Task: estimate the ML-r²SCAN result for Sr2MgRh4Sn3 (P-4m2).
Answer: optical dielectric constant (imaginary part, 633 nm) 15.6

Task: estimate the ML-r²SCAN result for Hf9Mn6ZnFe2 (P4/mmm).
Answer: optical dielectric constant (imaginary part, 633 nm) 15.2

Q: What does ML-r²SCAN give for Mn2YbP2 (I4/mmm)?
A: The optical dielectric constant (imaginary part, 633 nm) is 15.3.

Task: estimate the ML-r²SCAN result for SnIn2BaGe (I4mm).
Answer: optical dielectric constant (imaginary part, 633 nm) 28.9

Q: What does ML-r²SCAN give for La2NiAl8 (P4/mmm)?
A: The optical dielectric constant (imaginary part, 633 nm) is 28.2.

Task: estimate the ML-r²SCAN result for Pt3Ir4Ni2Sc5Li2 (P4/mmm).
Answer: optical dielectric constant (imaginary part, 633 nm) 18.5

Task: estimate the ML-r²SCAN result for AlAg8As3 (P4/mmm).
Answer: optical dielectric constant (imaginary part, 633 nm) 19.4

Task: estimate the ML-r²SCAN result for TbPdAl (Pnma).
Answer: optical dielectric constant (imaginary part, 633 nm) 18.9